ML-DFT (r2SCAN) gives amorphous Sb29Ge12S47Ta12 (remark: a learned potential made the glass) a dielectric constant κ (static) of 19.7.